Machine-learning estimates, not calculations

ZnSe [F-43m], Sn migration by the vacancy mechanism, zinc-blende, on Zn's site, paired with a vacancy of Zn, charge -2 by surrogate r2SCAN → migration barrier 1.62 eV
SiC [F-43m], Sc migration by the interstitial mechanism, 3C, charge +1 by ML-estimated r2SCAN → migration barrier 2.05 eV